Surrogate-model predictions

Q: What does estimated r²SCAN+rVV10 give for tetragonal ZrS(001) on a cubic ScF₃(100) substrate (remark: this method failed a lab check: work of separation)?
A: The work of separation is 0.64 J m-2.

Task: estimate the estimated r²SCAN+rVV10 result for cubic LaRu₂(111) on a hexagonal La(0001) substrate.
Answer: work of separation 2.5 J m-2

Q: What does estimated r²SCAN+rVV10 give for rhombohedral RbHoO₂(0001) on a rhombohedral ZrCl₂(0001) substrate?
A: The work of separation is 0.18 J m-2.

Task: estimate the estimated r²SCAN+rVV10 result for tetragonal AgYTe₂(001) on an orthorhombic Ba₂ZnBi₂(010) substrate.
Answer: work of separation 0.67 J m-2

Q: What does estimated r²SCAN+rVV10 give for fcc Cu(111) on a monoclinic Cu₂SnS₃(010) substrate (remark: this method failed a lab check: work of separation)?
A: The work of separation is 1.74 J m-2.

Task: estimate the estimated r²SCAN+rVV10 result for A15 Nb₃Te(110) on a rhombohedral Sb₂Te₃(0001) substrate (remark: this method failed a lab check: work of separation).
Answer: work of separation 2.48 J m-2

Q: What does estimated r²SCAN+rVV10 give for hexagonal ZrB₂(0001) on an orthorhombic BaTiO₃(010) substrate (remark: this method failed a lab check: work of separation)?
A: The work of separation is 2.44 J m-2.

Task: estimate the estimated r²SCAN+rVV10 result for monoclinic TiO(001) on a hexagonal Re(0001) substrate.
Answer: work of separation 3.09 J m-2

Task: estimate the estimated r²SCAN+rVV10 result for Pm-3m ScAl3(110) on Fm-3m K2PdCl6(110) (remark: this method failed a lab check: work of separation).
Answer: work of separation 2.05 J m-2

Q: What does estimated r²SCAN+rVV10 give for orthorhombic Ag₃Sn(021) on an orthorhombic SrCaGe(101) substrate (remark: this method failed a lab check: work of separation)?
A: The work of separation is 1.58 J m-2.

Task: estimate the estimated r²SCAN+rVV10 result for D022 NbGa₃(112) on a C49 ZrSi₂(001) substrate.
Answer: work of separation 2.49 J m-2

Task: estimate the estimated r²SCAN+rVV10 result for tetragonal YB₄(100) on a fcc Pd(111) substrate.
Answer: work of separation 3.58 J m-2